ML-HSE predicts that Rb2SiBr2Cl2F2 (I4/mmm) has a predicted band gap of 5.13 eV.